Wherever a method is named below, the value is a machine-learned estimate of what it would give, not a calculation or measurement. Some random noise has been added.

Here the association energy for neutral pair from neutral constituents (isolated defects minus complex) for In on Si's site next to interstitial vanadium in Si2N2O (Cmc21) is given by estimated HSE06 as 5.24 eV.
For the Sb(0001)/orthorhombic perovskite-type LaGaO3(120) interface after the addition of N at 4.1 atoms per nm² (remark: not checked against measurements), estimated r²SCAN gives the relaxed film-substrate work of separation as about 0.1 J m-2.
The entry for the Co(0001)-on-Sr-terminated orthorhombic perovskite-type SrHfO3(101) interface carrying a sheet density of 8.3e14 S atoms per cm² (remark: this method failed a lab check: a work of adhesion's change between two substrates) records the estimated r2SCAN+rVV10 work of separation (relaxed separated slabs minus the joined interface, per unit area, with the impurity on its preferred side) as 0.7 J m-2.
Entry for the B_i defect in the interfacial region of Pt/SiGe(110) (remark: an idealized interface): estimated r²SCAN bulk-to-interface segregation energy = -2.07 eV.
System: substitutional N located at the Si(110)/GdSi (FeB type) boundary (remark: an idealized interface); functional: estimated r²SCAN; segregation energy (dopant energy at the best interface site minus that inside the semiconductor): about -3.2 eV.
At the estimated r2SCAN+rVV10 level, the relaxed film-substrate work of separation for the Ir(001)/anti-CdI2-type Nb2C(01-11) interface with an amount of S equivalent to 0.17 ML (remark: this method has passed no lab check, and failed one on pairs that react) is 3.9 J m-2.
In the estimated r²SCAN description of Ni(111) on zircon-type HfSiO4(100) with N at a coverage of 0.40 ML between them (remark: not checked against measurements), the relaxed separation work (lower of the values for leaving the impurity on the film or on the substrate) is 0.5 J m-2.
The Eb for neutral defects (> 0 is attractive) that estimated HSE06 assigns to a complex of B-site Mo and As-site Si in cubic boron arsenide is about 0.85 eV.
Estimated HSE06 | Al on Si's site next to interstitial Ta in zinc-blende SiGe (F-43m, an ordered alloy) | pair binding energy for neutral pair from neutral constituents (positive if bound) | about 1.7 eV
For the complex binding energy (> 0 is attractive) for neutral defects for Ag on Si's site next to interstitial Pt in zinc-blende SiGe (F-43m, an ordered alloy), the estimated HSE06 value is about 1.08 eV.
Estimated HSE06 binding energy (neutral pair from neutral constituents, > 0 is attractive) for Ti_i-H_i in AlAs: 2.3 eV.
